Predictions of a model fitted to DFT (not simulated directly).

| Formula | Functional | Schottky barrier to the conduction band [eV] |
|---|---|---|
| Ca(111) in contact with KCl(001) | ML-r²SCAN+rVV10 with HSE06 band edges | 1.12 |
| Pt(111) in contact with CaTiO3(001) | ML-r²SCAN+rVV10 with HSE06 band edges | 0.84 |
| Cd(0001) in contact with MgGa2O4(001) | ML-r²SCAN+rVV10 with HSE06 band edges | 1.22 |
| Y(0001) in contact with LaAlO3(10−14) | ML-r²SCAN+rVV10 with HSE06 band edges | 0.80 |
| Rh(001) in contact with Cu2O(111) | ML-r²SCAN+rVV10 with HSE06 band edges | 1.13 |
| Rh(001) on LaOBr(001) (matlockite structure) | ML-r²SCAN+rVV10 with HSE06 band edges | 1.69 |
| Pt3Sn(111) in contact with BeAl2O4(101) | ML-r²SCAN+rVV10 with HSE06 band edges | 5.13 |
| Fe(110) in contact with ZnWO4(010) | ML-r²SCAN+rVV10 with HSE06 band edges | 0.44 |
| Cu(001) in contact with α-silicon nitride-type Si3N4(0001) | ML-r²SCAN+rVV10 with HSE06 band edges | 3.91 |
| Ir(111) in contact with MgGa2O4(001) | ML-r²SCAN+rVV10 with HSE06 band edges | 2.08 |
| Ga(010) in contact with YAlO3(100) | ML-r²SCAN+rVV10 with HSE06 band edges | 3.08 |
| Sb(0001) on Sb2O3(100) (valentinite structure) | ML-r²SCAN+rVV10 with HSE06 band edges | 1.55 |